ZnPd2Zr6 (I4/mmm), (101)-oriented surface
functional: ML-RPBE
CO adsorption energy (RPBE): -2.8 eV

Fe3SbAs2 (P21/c), (100)-oriented surface
functional: an ML model of the study of adsorption in HSE06 (starting from r2SCAN's structures)
ΔE_H* (HSE06): -0.2 eV

IrMg4La (P-62m), (10-10)-oriented surface
functional: ML-r²SCAN
ΔE_H* (r2SCAN): -0.7 eV

AlAg5 (P-62m), (0001) surface
functional: an ML model of the study of adsorption in HSE06 (starting from r2SCAN's structures)
ΔE_H* (HSE06): 0.0 eV

Ir6Sn2B (Fm-3m), (100) surface
functional: ML-RPBE
COOH adsorption energy (RPBE): -1.1 eV

Li8ThSe6 (R-3), (01-12) surface
functional: an ML model of the study of adsorption in HSE06 (starting from r2SCAN's structures)
ΔE_ads(OH) at the HSE06 level: 0.8 eV

Au2CoV (Cmcm), (001)-oriented surface
functional: ML-RPBE
S adsorption energy (RPBE): -0.4 eV

TlCdZr6 (Fm-3m), (100)-oriented surface
functional: ML-RPBE
C adsorption energy (RPBE): 0.1 eV

TaSc3N4 (Pm-3m), (111)-oriented surface
functional: an ML model of the study of adsorption in HSE06+D4 (starting from r2SCAN's structures)
O adsorption energy (HSE06+D4): -2.5 eV

SrSc3CN3 (R3m), (11-20) surface
functional: ML-RPBE
H adsorption energy (RPBE): -1.0 eV

MnCoO4 (C2/m), (31-2)-oriented surface
functional: ML-RPBE
N adsorption energy (RPBE): 2.1 eV

Au8Pd3 (Immm), (114)-oriented surface
functional: ML-r²SCAN
ΔE_H* (r2SCAN): -0.3 eV

InPt2Sc (P63/mmc), (0001)-oriented surface
functional: ML-RPBE
H adsorption energy (RPBE): -0.3 eV

ZrScSb (I4/mmm), (001)-oriented surface
functional: an ML model of the study of adsorption in HSE06+D4 (starting from r2SCAN's structures)
O adsorption energy (HSE06+D4): -1.2 eV

SnCu7 (Fm-3m), (110)-oriented surface
functional: an ML model of the study of adsorption in HSE06+D4 (starting from r2SCAN+rVV10's structures)
COOH adsorption energy (HSE06+D4): -0.9 eV

Fe6AuGe6 (P6/mmm), (0001)-oriented surface
functional: ML-BEEF-vdW, on RPBE's structures
BEEF-vdW hydrogen adsorption energy E_ads: -0.4 eV